README: all listed values are machine-learned estimates of what the stated method would give and should not be cited as calculations or measurements. Some random noise has been added.

With the ML-estimated r2SCAN+rVV10 functional, the relaxed interfacial work of separation for the interface between Cd(0001) and CaO(110) containing a sheet density of 1.2e15 O atoms per cm² (remark: this method failed a lab check: a work of adhesion's change between two substrates) works out to 1.1 J/m^2.
ML-estimated DFT (r2SCAN) predicts the work of separation (relaxed, with the impurity staying on whichever surface gives the lower energy) for Sn(100) bonded to Ni<sub>2</sub>Si(210) with 12.9 atoms/nm² of H in between (remark: not checked against measurements) to be 0.3 J/m^2.
If ML-estimated DFT (r2SCAN) is used for Pt(111) on B-ended TiB<sub>2</sub>(0001) with B at 1/3 monolayer coverage between them (remark: not checked against measurements), the resulting work of adhesion (energy per area to part the interface into relaxed surfaces, leaving the impurity where the energy is lower) is about 2.79 J/m^2.
In ML-estimated r2SCAN+rVV10, the work of separation after relaxation associated with the Mo(110)/quartz-structured SiO<sub>2</sub>(0001) stack with N at a coverage of 0.55 ML between the layers (remark: this method failed a lab check: a work of adhesion's change between two substrates) is 0.2 J/m^2.
For an overlayer of Ce(111) on C54-structured TiSi<sub>2</sub>(111) with 3.7 atoms of Mg per square nanometre at the buried interface (remark: not checked against measurements), ML-estimated DFT (r2SCAN) gives the interfacial work of separation (both surfaces relaxed, impurity retained by the one that binds it more strongly) as 2.4 J/m^2.
With exchange and correlation described by ML-estimated r2SCAN+rVV10, the relaxed interfacial work of separation for Y-ended YB<sub>2</sub>(11-21) coated with NiAl(110), with an amount of Cl equivalent to 0.17 ML at the boundary (remark: this method has passed no lab check, and failed one on pairs that react) is about 1.1 J/m^2.
Note that the ML-estimated r2SCAN+rVV10 work of separation (relaxed separated slabs minus the joined interface, per unit area, with the impurity on its preferred side) for Cd(0001) on TiO2-ended BaTiO<sub>3</sub>(001) with C at 0.42 monolayer coverage where the two meet (remark: this method failed a lab check: a work of adhesion's change between two substrates) is 0.4 J/m^2.
